Task: estimate the ML-r2SCAN meta-GGA result for Ni₂TaSi (I4/mmm, No. 139).
Answer: estimated band gap 0.00 eV

Q: What does ML-r2SCAN meta-GGA give for Zr2Ru5B2P (P4/mbm)?
A: The estimated band gap is 0.00 eV.

Task: estimate the ML-r2SCAN meta-GGA result for CeZr₃Sb₂P₂O₂ (Cc, No. 9).
Answer: estimated band gap 0.00 eV

Task: estimate the ML-r2SCAN meta-GGA result for ScZr₂C₃ (C2/m, No. 12).
Answer: estimated band gap 0.00 eV